Surrogate-model predictions

- sapphire (Al<sub>2</sub>O<sub>3</sub>), complex formed by a carbon interstitial and a beryllium interstitial (C<sub>i</sub>–Be<sub>i</sub>): ML-predicted HSE06 hybrid DFT (remark: shallow levels aren't counted) (0/−2) level relative to the valence band maximum 7.2 eV
- SiC (F-43m), H migration by the vacancy mechanism, 3C, on Si's site, paired with a vacancy of Si, charge +1: estimated HSE06 hybrid DFT migration barrier 4.62 eV
- monoclinic HfO2 (P21/c), Te on O's site next to interstitial N: ML-estimated HSE06 hybrid DFT binding energy E<sub>b</sub> for (Te<sub>O</sub>-N<sub>i</sub>)<sup>•</sup> formed from Te<sub>O</sub><sup>×</sup> + N<sub>i</sub><sup>•</sup> (positive if bound) 1.13 eV
- monoclinic ZrO<sub>2</sub>, complex formed by a silicon-on-zirconium substitution and a manganese-on-zirconium substitution (Si<sub>Zr</sub>–Mn<sub>Zr</sub>): ML-HSE06 hybrid DFT binding energy E<sub>b</sub> for (Mn<sub>Zr</sub>-Si<sub>Zr</sub>)<sup>×</sup> formed from Mn<sub>Zr</sub><sup>×</sup> + Si<sub>Zr</sub><sup>×</sup> (positive if bound) 0.32 eV